Hf2Ir2LuRu2Ti in #166 | ML-r2SCAN | shear modulus: 93 GPa
amorphous As41Si9Ga43S7 | ML-HSE06 (remark: a learned potential made the glass) | estimated energy gap excluding band tails: 2.01 eV
ScNiSi contact to β-Ga2O3(010) | ML-r2SCAN | γ_int: -0.57 J/m2
AlAs/In0.0625Al0.4375Ga0.5As0.1875P0.8125 on GaAs(001) | ML-HSE06+SOC (remark: this method failed a lab check) | VBM of AlAs relative to In0.0625Al0.4375Ga0.5As0.1875P0.8125: -0.06 eV
VSe2/single-layer BiOBr contact | ML-r²SCAN+rVV10 with HSE06 band edges (remark: this method failed a lab check) | n-type SBH: 0.34 eV
CuGe24IrP6V32 in #1 | ML-r2SCAN | shear modulus: 98 GPa
Sb2Te2Se(0001) deposited on BeO(11-20) | ML-r²SCAN+rVV10 with HSE06 band edges | VBM of Sb2Te2Se relative to BeO: 3.87 eV
a-Ta0.66Y0.19Nb0.15O2.31 | ML-r²SCAN+rVV10 (remark: a learned potential made the glass) | formation energy per atom: -3.16 eV/atom
Al8PrTi4 in #107, neutral point defect V_{Al}, Al-rich | ML-r2SCAN | formation enthalpy: 2.04 eV
BiHfZrO6 in Cmm2 | ML-r2SCAN | estimated Eg: 0.00 eV
BaInNiPd in #156 | ML-r2SCAN | enthalpy of formation: -0.41 eV/atom
Nb3MoIrSiB2 in Fmm2 | ML-r2SCAN | shear modulus: 154 GPa
C10H10SbBr5In2 in P-1 | ML-r²SCAN+rVV10 | effective mass of electrons: 2.8 m_0
amorphous Mg18Sb59Te23 | ML-r²SCAN+rVV10 (remark: a learned potential made the glass) | formation energy per atom: -0.17 eV/atom
P42/mnm MgF2(100) on P21/m TiS3(001) | ML-r²SCAN+rVV10 with HSE06 band edges | VBM of MgF2 relative to TiS3: -5.57 eV
ScNi2Cu in I4/mmm | ML-r2SCAN | enthalpy of formation: -0.27 eV/atom
Ag12La2Nb5 in #115 | ML-r2SCAN | estimated Eg: 0.00 eV
Mo2C(010)/MgI2(0001) | ML-r²SCAN+rVV10 with HSE06 band edges (remark: this method failed a lab check) | n-type SBH: 0.69 eV
HfSnO4 in Pnc2 | ML-r²SCAN+U and HSE06 | electronic dielectric constant: 4.00
4H-SiC covered by Hf0.5Ta0.5O1.09N0.27 | ML-r²SCAN with hybrid band edges (remark: a learned potential made the glass; this method failed a lab check) | electron tunneling barrier: -0.09 eV
a-Ge0.12Sb0.07Te0.64Se0.17 | ML-HSE06 (remark: a learned potential made the glass) | estimated energy gap excluding band tails: 1.35 eV
RhSi on ZnO(0001) | ML-r2SCAN | γ_int: 0.66 J/m2
Cr3S8Sc in #166 | ML-HSE06 | estimated Eg: 0.00 eV
BaPbO3 in Pnma, (013) surface | ML-r2SCAN | surface formation energy: 0.91 J/m2